Estimated by a model fitted to DFT

monoclinic HfO2, one Al atom in place of a host Hf atom and one Mn atom in place of a host Hf atom on neighbouring sites by surrogate HSE06 (remark: shallow levels aren't counted) => position of the +2/+1 level above the VBM 0.39 eV
quartz-type GeO2, first-neighbour pair formed by Ca at a site normally held by Ge and a single Fe interstitial by ML-predicted HSE06 (remark: shallow levels aren't counted) => transition level for +1/0 relative to the VBM 1.74 eV
β-Ga2O3, I_O-Mg_Ga complex by surrogate HSE06 (remark: shallow levels aren't counted) => transition level above valence band (+2/+1) 0.99 eV
3C-SiC, interstitial F beside an Al atom occupying a Si site by surrogate HSE06 (remark: shallow levels aren't counted) => transition level above valence band (0/-2) 1.48 eV